{"formula": "Au", "case": "dilute Bi dopant", "xc": "ML-r2SCAN meta-GGA", "solution enthalpy referenced to the pure solute element [eV]": 0.7}
{"formula": "Zr2Cu4GaAl", "sg": "P-3m1", "xc": "ML-r2SCAN meta-GGA", "predicted band gap [eV]": 0.0}
{"formula": "trigonal NaTl3(SeO3)2", "sg": "P-3m1", "xc": "ML-DD-RSH-CAM with spin-orbit coupling", "predicted band gap [eV]": 4.8}
{"formula": "hexagonal Nb2RuGa3", "sg": "P63/mmc", "case": "(10-11) surface", "xc": "ML-r2SCAN meta-GGA", "NH3 adsorption energy using the regularized-restored SCAN (r²SCAN) functional [eV]": -1.1}
{"formula": "monolayer BiOBr on PdBi2", "xc": "ML-r2SCAN+rVV10", "energy per unit area to separate the interface into unrelaxed slabs [J m-2]": 0.3}
{"formula": "monoclinic SiBeAl2N4", "sg": "Pc", "case": "neutral N vacancy (V_N), N-rich", "xc": "ML-r2SCAN meta-GGA", "defect formation energy [eV]": 6.1}
{"formula": "amorphous La51Si41Sr8 oxide", "xc": "ML-r2SCAN with HSE06's shift", "remark": "a learned potential made the glass; this method failed a lab check", "predicted Tauc gap [eV]": 6.0}
{"formula": "tetragonal NaHg2GaSe4", "sg": "I-42m", "case": "migration of the Na interstitial, ion charge: 1, path: the easiest", "xc": "ML-HSE06 on a learned potential's paths", "diffusion energy barrier [eV]": 0.2}
{"formula": "amorphous B–La–Si–O–N (22.1 at.% B, 15.3 at.% La, 5.1 at.% Si, 40.3 at.% O and 17.3 at.% N)", "xc": "ML-r2SCAN with HSE06's shift", "remark": "a learned potential made the glass; this method failed a lab check", "predicted Tauc gap [eV]": 4.5}
{"formula": "cubic PdGaSe", "sg": "P213", "case": "(110) surface", "xc": "an ML model of the study of adsorption in HSE06 (starting from r2SCAN's structures)", "E_ad of H using HSE06 [eV]": -0.1}
{"formula": "tetragonal Nb5FeAg4", "sg": "P4/mmm", "xc": "ML-r2SCAN meta-GGA", "unscreened plasma frequency [eV]": 4.5}
{"formula": "orthorhombic BaMnO3", "sg": "P212121", "case": "Ba vacancy migration, ion charge: 2, path: the easiest", "xc": "ML-r2SCAN on a learned potential's paths", "diffusion energy barrier [eV]": 1.5}
{"formula": "trigonal Ca2NbN2", "sg": "P-3m1", "case": "(10-14) surface", "xc": "ML-r2SCAN+rVV10", "work function [eV]": 2.7}
{"formula": "hexagonal Cu2Th3S7", "sg": "P63", "case": "neutral S vacancy (V_S), S-rich", "xc": "ML-r2SCAN meta-GGA", "defect formation energy [eV]": 3.6}
{"formula": "Cu6AuO8", "sg": "P2/m", "case": "neutral O vacancy, O-rich", "xc": "ML-r2SCAN meta-GGA", "defect formation energy [eV]": 1.7}
{"formula": "(Mo,Sc)O_x-inserted amorphous SiO2/HfO2 at a cation dose of 3.6×10¹⁴ cm⁻² (50% Mo, 50% Sc)", "xc": "ML-r2SCAN meta-GGA", "remark": "a learned potential made the glass; this method failed a lab check; the HfO2 is largely crystalline", "V_t shift [V]": -0.16}
{"formula": "orthorhombic V12Ga3Ge", "sg": "Pmmm", "xc": "ML-r2SCAN meta-GGA", "predicted band gap [eV]": 0.0}
{"formula": "monoclinic CeTi4TlS9", "sg": "C2", "xc": "ML-r2SCAN+rVV10", "E_f [eV/atom]": -1.6}
{"formula": "monoclinic BeAlF5", "sg": "C2/c", "xc": "ML-r2SCAN meta-GGA", "E_f [eV/atom]": -3.7}
{"formula": "orthorhombic SrLaNb3Te8", "sg": "Cmmm", "case": "(010) surface", "xc": "ML-r2SCAN+rVV10", "work function [eV]": 2.8}
{"formula": "trigonal YB2O4F", "sg": "P32", "case": "O-on-F antisite defect (O_F), in the growth that favours it most", "xc": "ML-r2SCAN with HSE06 band edges", "remark": "further charges may be stable", "defect formation energy at mid-gap [eV]": -0.5}
{"formula": "Rb2LaYS4", "sg": "R-3m", "xc": "ML-r2SCAN meta-GGA", "modulus of rigidity [GPa]": 25}
{"formula": "amorphous Sn82In18 oxide", "xc": "ML-r2SCAN meta-GGA", "remark": "a learned potential made the glass", "static dielectric constant ε_0": 15}
{"formula": "InAlSb2", "sg": "P-4m2", "case": "Co on In's site", "xc": "ML-HSE06 hybrid DFT", "remark": "further charges may be stable", "(0/-1) defect level above the top of the valence band [eV]": 0.0}